# Output of a DFT surrogate for possibly hypothetical materials (not first-principles results)

When an isolated Mn solute atom in cubic Pd (palladium) in Fm3̄m, #225 is calculated with ML-DFT (r2SCAN), the ΔH_sol (elemental solute reference) is -1.64 eV.
We ran ML-DFT (r2SCAN) on the neutral N vacancy in triclinic C₅H₁₀BrN₃O in P1̄, #2 (N-rich growth conditions) and found that its ΔE_f is 1.81 eV.